Neural-network predictions for possibly hypothetical materials

[ML-r²SCAN+rVV10] Cu(001) on Ta2C(0001) (anti-CdI2 structure) (remark: this method failed a lab check): work of separation = 4.45 J/m²
[ML-r²SCAN+rVV10] ordered HgSe0.5S0.5 (#122) (remark: without LO-TO splitting): top optical phonon = 255 cm-1